Estimates, from a fitted model

Columns: ML-estimated zero-frequency dielectric constant; ML-estimated E_g [eV]; ML-estimated elastic modulus [GPa]
ZnNdO3 = 24 3.81 160
P63mc Al0.81NSc0.19 = 13 5.23 260
P31c SBr4 = 5.7 2.46 12
Zn3CaSb2O9 = 15 3.68 170
GaSmO3 = 20 4.94 230
Ba4PrB3O10 = 12 5.21 80
SCl2O6 = 4.7 4.38 17
ZnTaLiO4 = 15 4.31 150
H7CTeN3O4 = 5.6 3.72 20
BaZrSnO5 = 20 4.25 170
CuY6La2Si3O19 = 12 3.40 160
Pb3Pd5Ca6K2O23 = 13 1.69 120
Li2.85Na0.15SbB0.059O4.089 = 11 4.58 130
perovskite GaTbO3 = 18 5.11 240
MoBa3O6 = 30 3.03 76
Ca2SeCl2O3 = 6.8 5.09 46
Mo3Cu3Ga4Ca6O24 = 14 2.53 100
Cd0.99Cu2.01V2S8 = 13 0.83 52
NaCB = 13 1.37 220
P4/mmm ZnCa3N2O = 16 2.01 140
ErGeO3 = 11 4.92 150
BaSn(VO4)2 = 10 2.88 78
Ta2MgSr3O9 = 27 4.49 220
Y4Pr2Sr3O12 = 20 5.23 160
P21/m Dy2BaSi3O10 = 10 6.66 120
Gd5S7 = 20 2.58 100
Cu2Nb7Nd3Ge3O30 = 22 2.76 150
Ba2Y0.98Bi0.02NbCe0.016O6.032 = 47 3.64 200
Sr0.74Ba0.26O = 21 4.82 130
Nb2ZrZnO8 = 26 4.01 170
Cr2Rb3HO8 = 6.6 2.83 26
PdNa2Br4 = 6.2 1.77 20